{"compound": "Pm-3m ScAl3(110) on Fd-3m Co3O4(110)", "method": "ML-r²SCAN+rVV10 with HSE06 band edges", "remark": "this method failed a lab check", "ΦBn [eV]": 1.26}
{"compound": "P63/mmc La(0001)/P-6c2 BaTiSi3O9(0001) Schottky contact", "method": "ML-r²SCAN+rVV10 with HSE06 band edges", "remark": "this method failed a lab check", "ΦBn [eV]": 0.84}
{"compound": "I4/mmm MoSi2(001)/Pm-3m BaSnO3(100) Schottky contact", "method": "ML-r²SCAN+rVV10 with HSE06 band edges", "remark": "this method failed a lab check", "ΦBn [eV]": -0.54}
{"compound": "P63/mmc Ti2AlN(0001)/C2/c Lu2SiO5(11-1) Schottky contact", "method": "ML-r²SCAN+rVV10 with HSE06 band edges", "remark": "this method failed a lab check", "ΦBn [eV]": 1.47}
{"compound": "Fm-3m NbC(100)/Im-3 IrAs3(100) Schottky contact", "method": "ML-r²SCAN+rVV10 with HSE06 band edges", "remark": "this method failed a lab check", "ΦBn [eV]": 1.06}
{"compound": "Pm-3m PrHg(100)/P4/nmm SnO(001) Schottky contact", "method": "ML-r²SCAN+rVV10 with HSE06 band edges", "remark": "this method failed a lab check; 4f levels left out", "ΦBn [eV]": -0.18}
{"compound": "Fm-3m Ag(110)/I41/a ZrGeO4(001) Schottky contact", "method": "ML-r²SCAN+rVV10 with HSE06 band edges", "remark": "this method failed a lab check", "ΦBn [eV]": 1.05}
{"compound": "Fm-3m LuS(100)/R-3m CaGa2As2(11-20) Schottky contact", "method": "ML-r²SCAN+rVV10 with HSE06 band edges", "remark": "this method failed a lab check", "ΦBn [eV]": 0.83}
{"compound": "Pm-3m BaMoO3(110)/Pnma LaScO3(100) Schottky contact", "method": "ML-r²SCAN+rVV10 with HSE06 band edges", "remark": "this method failed a lab check", "ΦBn [eV]": 2.26}
{"compound": "P4/mmm MnPt(001) on P4/nmm CaHI(001)", "method": "ML-r²SCAN+rVV10 with HSE06 band edges", "remark": "this method failed a lab check", "ΦBn [eV]": 1.23}
{"compound": "I41md NbAs(001)/C2/m Gd3BiO3(20-1) Schottky contact", "method": "ML-r²SCAN+rVV10 with HSE06 band edges", "remark": "this method failed a lab check; 4f levels left out", "ΦBn [eV]": 0.83}
{"compound": "Pm-3m HoTl(100)/P42/mmc PtS(101) Schottky contact", "method": "ML-r²SCAN+rVV10 with HSE06 band edges", "remark": "this method failed a lab check; 4f levels left out", "ΦBn [eV]": 0.66}
{"compound": "P213 RhSi(111)/Cmcm KCuO2(010) Schottky contact", "method": "ML-r²SCAN+rVV10 with HSE06 band edges", "remark": "this method failed a lab check", "ΦBn [eV]": 0.46}
{"compound": "Fm-3m TiC(100) on I-42m Ag2ZnSnS4(103)", "method": "ML-r²SCAN+rVV10 with HSE06 band edges", "remark": "this method failed a lab check", "ΦBn [eV]": 0.59}
{"compound": "P63/mmc RhTe(10-11)/R3c BiFeO3(11-20) Schottky contact", "method": "ML-r²SCAN+rVV10 with HSE06 band edges", "remark": "this method failed a lab check", "ΦBn [eV]": 1.23}
{"compound": "Fm-3m ThP(100)/P21/c ZrO2(110) Schottky contact", "method": "ML-r²SCAN+rVV10 with HSE06 band edges", "remark": "this method failed a lab check", "ΦBn [eV]": 0.80}